# Surrogate-model predictions for materials that may not exist

- Ca₂N/monolayer antimonene junction: ML-r2SCAN+rVV10 unrelaxed separation energy per unit area 1.8 J m-2
- Cu₃Au(111)/monolayer SnSe junction: ML-r2SCAN+rVV10 unrelaxed separation energy per unit area 1.0 J m-2
- monolayer WSSe (S side down) on In(001): ML-r2SCAN+rVV10 unrelaxed separation energy per unit area 0.4 J m-2
- monolayer HfSe2 on NbSe2: ML-r2SCAN+rVV10 unrelaxed separation energy per unit area 0.3 J m-2
- monolayer PtSe2 on ZrSiTe: ML-r2SCAN+rVV10 unrelaxed separation energy per unit area 0.3 J m-2
- CoSi₂(111)/monolayer SnS junction: ML-r2SCAN+rVV10 unrelaxed separation energy per unit area 0.8 J m-2
- W(111)/monolayer MoSe₂ junction: ML-r2SCAN+rVV10 unrelaxed separation energy per unit area 1.7 J m-2
- AuAl₂(111)/monolayer α-In₂Se₃ (tetrahedral In down) junction: ML-r2SCAN+rVV10 unrelaxed separation energy per unit area 0.5 J m-2
- monolayer α-In2Se3 (octahedral In down) on W(100): ML-r2SCAN+rVV10 unrelaxed separation energy per unit area 5.5 J m-2
- monolayer SnO on Ni(111): ML-r2SCAN+rVV10 unrelaxed separation energy per unit area 1.8 J m-2
- Ir(111)/monolayer MoSSe (Se side down) junction: ML-r2SCAN+rVV10 unrelaxed separation energy per unit area 1.2 J m-2
- 1T-TaS₂/monolayer SnSe junction: ML-r2SCAN+rVV10 unrelaxed separation energy per unit area 0.4 J m-2
- Ti₃C₂Cl₂/monolayer WSe₂ junction: ML-r2SCAN+rVV10 unrelaxed separation energy per unit area 0.3 J m-2
- Cr(110)/monolayer SnS junction: ML-r2SCAN+rVV10 unrelaxed separation energy per unit area 4.2 J m-2
- PtTe/monolayer TiS₃ junction: ML-r2SCAN+rVV10 unrelaxed separation energy per unit area 0.3 J m-2
- monolayer SnSe2 on Sn(100): ML-r2SCAN+rVV10 unrelaxed separation energy per unit area 0.7 J m-2